crystal  symmetry  case  theory  remark  (+/0) charge transition level above the VBM [eV]
Ga₃AlP₄  I4̄2m  substitutional oxygen impurity at the phosphorus site (O_{P})  ML-r²SCAN with HSE06 band edges  further charges may be stable  1.34
In₆Sn₃Ge₄S₁₈  P3̄  substitutional gadolinium impurity at the tin site (Gd_{Sn})  ML-r²SCAN with HSE06 band edges  further charges may be stable; 4f levels left out  1.49
Ra₃Al₂F₁₂  Pnnm  fluorine interstitial (Fᵢ)  ML-r²SCAN with HSE06 band edges  further charges may be stable  1.08
RbYZn3Se8  R3  Se vacancy  ML-hybrid DFT (HSE06)  further charges may be stable  0.29
Mg₆TiO₈  Fm3̄m  substitutional fluorine impurity at the oxygen site (F_{O})  ML-r²SCAN with HSE06 band edges  further charges may be stable  4.54
Sr₄SiN₄  P2₁/c  substitutional lanthanum impurity at the strontium site (La_{Sr})  ML-hybrid DFT (HSE06)  further charges may be stable  2.03
Hg₄BeSe₅  I4̄  substitutional fluorine impurity at the selenium site (F_{Se})  ML-hybrid DFT (HSE06)  further charges may be stable  0.60
CuCdGaS₃  Cm  substitutional samarium impurity at the cadmium site (Sm_{Cd})  ML-hybrid DFT (HSE06)  further charges may be stable; 4f levels left out  1.40
AgVO₃·H₂O  Pnma  substitutional fluorine impurity at the oxygen site (F_{O})  ML-r²SCAN+rVV10 with HSE06 band edges  further charges may be stable  1.92
fergusonite samarium niobate  -  hydrogen interstitial (Hᵢ)  ML-DD-RSH-CAM  further charges may be stable; 4f levels left out  4.63
PbTiSnO₆  Pca2₁  vacant oxygen site (Va_{O})  ML-DD-RSH-CAM  further charges may be stable  2.86
Ca₂Ge₃O₈  C2/m  substitutional cobalt impurity at the germanium site (Co_{Ge})  ML-r²SCAN with HSE06 band edges  further charges may be stable  0.79